| Crystal | Functional | Remark | Result |
|---|---|---|---|
| MgIn2S4 (100) covered by KMgH3 (100) | ML-r2SCAN+rVV10 with HSE06 band edges | - | conduction band offset E_c(KMgH3) − E_c(MgIn2S4) 1.93 eV |
| t-HfO2 (100) covered by ZrGeTe4 (010) | ML-r2SCAN+rVV10 with HSE06 band edges | - | conduction band offset E_c(ZrGeTe4) − E_c(HfO2) -3.26 eV |
| P4/nmm LaOF(001) on Pn-3m Cu2O(110) | ML-r2SCAN+rVV10 with HSE06 band edges | - | conduction band offset E_c(LaOF) − E_c(Cu2O) 2.38 eV |
| LuTaO4 (010) covered by SrCO3 (101) | ML-r2SCAN+rVV10 with HSE06 band edges | - | conduction band offset E_c(SrCO3) − E_c(LuTaO4) 1.18 eV |
| In2O3 (110) covered by PbS (110) | ML-r2SCAN+rVV10 with HSE06 band edges | - | conduction band offset E_c(PbS) − E_c(In2O3) 0.50 eV |
| P42/mnm MgF2(101) on R-3c LaAlO3(11-20) | ML-r2SCAN+rVV10 with HSE06 band edges | - | conduction band offset E_c(MgF2) − E_c(LaAlO3) 1.56 eV |
| AlP (110) covered by NaErS2 (10-14) | ML-r2SCAN+rVV10 with HSE06 band edges | 4f levels left out | conduction band offset E_c(NaErS2) − E_c(AlP) 0.05 eV |
| P21/c NdS2(010) on Pm-3m CsPbF3(100), fit 3 | ML-r2SCAN+rVV10 with HSE06 band edges | 4f levels left out | conduction band offset E_c(NdS2) − E_c(CsPbF3) -0.95 eV |
| GaAs (110) covered by hexagonal GaN (10-10) | ML-r2SCAN+rVV10 with HSE06 band edges | - | conduction band offset E_c(GaN) − E_c(GaAs) 0.37 eV |
| Im-3 IrP3(100) on F-43m GaSb(110) | ML-r2SCAN+rVV10 with HSE06 band edges | - | conduction band offset E_c(IrP3) − E_c(GaSb) 0.68 eV |
| GaP (110) covered by GdAlO3 (001) | ML-r2SCAN+rVV10 with HSE06 band edges | 4f levels left out | conduction band offset E_c(GdAlO3) − E_c(GaP) 1.48 eV |
| ZnSnF6 (11-20) covered by Se (10-10) | ML-r2SCAN+rVV10 with HSE06 band edges | - | conduction band offset E_c(Se) − E_c(ZnSnF6) 0.89 eV |
| La4Ti3O12 (10-14) covered by PtS (112) | ML-r2SCAN+rVV10 with HSE06 band edges | - | conduction band offset E_c(PtS) − E_c(La4Ti3O12) -0.67 eV |
| P21/m Zn3Mo2O9(10-2) on P4/nmm BaHCl(001) | ML-r2SCAN+rVV10 with HSE06 band edges | - | conduction band offset E_c(Zn3Mo2O9) − E_c(BaHCl) -1.07 eV |
| Te (10-10) covered by CuGaTe2 (110) | ML-r2SCAN+rVV10 with HSE06 band edges | - | conduction band offset E_c(CuGaTe2) − E_c(Te) 0.78 eV |
| Nd2O3 (01-11) covered by PbCl2 (001), fit 2 | ML-r2SCAN+rVV10 with HSE06 band edges | 4f levels left out | conduction band offset E_c(PbCl2) − E_c(Nd2O3) -1.56 eV |
| F-43m InAs(110) on P42/mnm MgF2(110) | ML-r2SCAN+rVV10 with HSE06 band edges | - | conduction band offset E_c(InAs) − E_c(MgF2) -3.24 eV |
| CuScO2 (11-20) covered by As2Te3 (001) | ML-r2SCAN+rVV10 with HSE06 band edges | - | conduction band offset E_c(As2Te3) − E_c(CuScO2) -2.34 eV |
| ZnGa2Te4 (100) covered by SrTiO3 (100) | ML-r2SCAN+rVV10 with HSE06 band edges | - | conduction band offset E_c(SrTiO3) − E_c(ZnGa2Te4) 1.34 eV |
| AgInS2 (103) covered by rhombohedral MoS2 (0001) | ML-r2SCAN+rVV10 with HSE06 band edges | - | conduction band offset E_c(MoS2) − E_c(AgInS2) 0.43 eV |
| SrO (100) covered by Mg2Ge (110) | ML-r2SCAN+rVV10 with HSE06 band edges | - | conduction band offset E_c(Mg2Ge) − E_c(SrO) -0.98 eV |
| KS3 (001) [I4/mcm] covered by RuSe2 (100) | ML-r2SCAN+rVV10 with HSE06 band edges | - | conduction band offset E_c(RuSe2) − E_c(KS3) -1.15 eV |
| InP (110) covered by SiC2N4 (100) | ML-r2SCAN+rVV10 with HSE06 band edges | - | conduction band offset E_c(SiC2N4) − E_c(InP) 2.61 eV |
| ferroelectric orthorhombic HfO2 (110) covered by KBr (110) | ML-r2SCAN+rVV10 with HSE06 band edges | - | conduction band offset E_c(KBr) − E_c(HfO2) -0.36 eV |